Estimated by a model fitted to DFT

crystal & space group & case & functional & remark & result \\
\hline
ZnSe & F-43m & interstitial Co diffusion, zinc-blende, charge +2 & estimated r2SCAN & - & hopping barrier for long-range diffusion 0.43 eV \\
wurtzite AlN & - & Na at an interstitial site paired with C occupying one N site at nearest-neighbour distance & ML-HSE06 & - & energy released by the reaction C_N(+3) + Na_i(+1) → C_N–Na_i(+4) -0.59 eV \\
ferroelectric orthorhombic HfO2 & - & lutetium substituting for hafnium next to substitutional tellurium on the oxygen sublattice & ML-predicted HSE06 & shallow levels aren't counted & (-1/-3) level measured from the valence band maximum 5.73 eV \\
zircon, ZrSiO4 & - & nearest-neighbor pair of a Se_O substitution and magnesium on the zirconium site & estimated HSE06 & shallow levels aren't counted & location of ε(+1/0) above the valence band edge 1.28 eV \\
BAs & F-43m & Ca migration by the interstitial mechanism, zinc-blende, charge +2 & surrogate r2SCAN & - & migration enthalpy 1.98 eV \\
4H-SiC & - & Sr on C's site next to interstitial C & estimated HSE06 & shallow levels aren't counted & transition level for +4/+3 relative to the VBM 0.06 eV \\
wurtzite BeO & - & Na interstitial beside a N atom occupying an O site & surrogate HSE06 & - & reaction energy gain for N_O(0) + Na_i(+1) → N_O–Na_i(+1) 0.19 eV \\
anatase TiO2 & - & first-neighbour pair formed by one Cl atom in place of a host O atom and one F atom in an interstitial position & ML-estimated HSE06 & - & binding energy for Cl_O(+7) + F_i(0) → Cl_O–F_i(+7) 0.78 eV \\